Machine-learning estimates, not calculations

Ni(001)/rock salt-type TaC(001) stack / estimated r²SCAN+rVV10 (remark: this method has passed no lab check, and failed one on pairs that react) / work of separation 3.4 J/m²
zircon-type HfSiO$_{4}$(110) grown on monoclinic SrGa$_{4}$O$_{7}$(100) / estimated r²SCAN+rVV10 / work of separation 1.3 J/m²
cubic AuZn(100) grown on orthorhombic BaI$_{2}$(001) / estimated r²SCAN+rVV10 (remark: this method failed a lab check: work of separation) / work of separation 0.5 J/m²
cubic LaMg$_{2}$(100) grown on rhombohedral RbNdS$_{2}$(10$\bar{1}$4) / estimated r²SCAN+rVV10 (remark: this method failed a lab check: work of separation) / work of separation 0.9 J/m²
B2 TiRe(100) grown on cubic Fe$_{3}$O$_{4}$(100) / estimated r²SCAN+rVV10 / work of separation 4.6 J/m²
orthorhombic SrCaGe(100) grown on trigonal Li$_{2}$ZrF$_{6}$(10$\bar{1}$0) / estimated r²SCAN+rVV10 / work of separation 0.5 J/m²
rhombohedral RbTmS$_{2}$(10$\bar{1}$4) grown on cubic InAs(110) / estimated r²SCAN+rVV10 / work of separation 0.5 J/m²
P63/mmc InGaO3(11-20) on Fd-3m ZnGa2O4(100) / estimated r²SCAN+rVV10 / work of separation 2.5 J/m²
tetragonal Ti$_{4}$O$_{5}$(100) grown on hexagonal PdTe(10$\bar{1}$1) / estimated r²SCAN+rVV10 / work of separation 2.2 J/m²
hexagonal Hf(10$\bar{1}$0) grown on hexagonal Ti$_{2}$GaC(0001) / estimated r²SCAN+rVV10 / work of separation 3.9 J/m²
Fm-3m Co2FeAl(100) on Pnma FeB(001) / estimated r²SCAN+rVV10 / work of separation 4.4 J/m²
cubic SiGe(110) grown on tetragonal BaCu$_{2}$O$_{2}$(001) / estimated r²SCAN+rVV10 / work of separation 1.2 J/m²
Pm-3m SrTl(110) on I-42m V3S(110) / estimated r²SCAN+rVV10 / work of separation 1.6 J/m²
orthorhombic CaTiO$_{3}$(010) grown on rhombohedral TlSbTe$_{2}$(01$\bar{1}$2) / estimated r²SCAN+rVV10 / work of separation 0.4 J/m²
pyrite-type RuSe$_{2}$(100) grown on rock-salt LiI(100) / estimated r²SCAN+rVV10 / work of separation 0.8 J/m²
Rh(001)/orthorhombic perovskite-type LaInO$_{3}$(001) stack / estimated r²SCAN+rVV10 (remark: this method failed a lab check: a work of adhesion's change between two substrates) / work of separation 2.2 J/m²
cubic Ca(111) grown on B2 TiRe(110) / estimated r²SCAN+rVV10 / work of separation 2.4 J/m²
hexagonal BeO(11$\bar{2}$0) grown on monoclinic MgV$_{2}$O$_{6}$(001) / estimated r²SCAN+rVV10 / work of separation 1.2 J/m²
P6222 NbSi2(10-10) on Fm-3m NaCl(100) / estimated r²SCAN+rVV10 (remark: this method failed a lab check: work of separation) / work of separation 0.8 J/m²
orthorhombic IrGe(001) grown on cubic MnS(100) / estimated r²SCAN+rVV10 (remark: this method failed a lab check: work of separation) / work of separation 1.1 J/m²
fcc Pd(111) grown on antiperovskite Ti$_{3}$InN(111) / estimated r²SCAN+rVV10 / work of separation 4.9 J/m²
hexagonal TaB$_{2}$(10$\bar{1}$1) grown on orthorhombic SnS(100) / estimated r²SCAN+rVV10 (remark: this method failed a lab check: work of separation) / work of separation 0.7 J/m²
CaCu5-type YCo$_{5}$(10$\bar{1}$0) grown on orthorhombic CrB(010) / estimated r²SCAN+rVV10 / work of separation 4.7 J/m²
L12 Ni$_{3}$Si(111) grown on bcc Mo(110) / estimated r²SCAN+rVV10 / work of separation 4.8 J/m²